Surrogate-model predictions

| formula | symmetry | system | method | remark | ε(+4/+3) − E_V [eV] |
|---|---|---|---|---|---|
| wurtzite GaN | P63mc | substitutional Ga on the N sublattice beside substitutional Fe on the Ga sublattice | estimated HSE06 | shallow levels aren't counted | 0.14 |